Calculated results with some random noise added

wurtzite GaN, nearest-neighbor pair of Li on the Ga site and Be on the Ga site
functional: approximate HSE06
remark: the host may rearrange around Be_Ga–Li_Ga(+1)
equilibrium binding energy at the valence band's top: 0.92 eV

HfO2 (Pca21), F replacing an O atom paired with a V_Hf vacancy
functional: approximate HSE06
remark: F_O–v_Hf(-5) may not be converged; F_O–v_Hf can rearrange into a lower defect; v_Hf(-4) may not be converged; v_Hf can rearrange into a lower defect
binding energy (positive if they attract) (F_O(-1) + v_Hf(-4) → F_O–v_Hf(-5)): 0.73 eV